Estimated by a model fitted to DFT

{"compound": "InGaZnO₄", "space_group": "P2/m", "system": "(v_Zn–Si_Ga) defect complex, ordered alloy", "method": "estimated HSE06", "association energy (Fermi level at the valence band maximum, > 0 is attractive) [eV]": -0.04}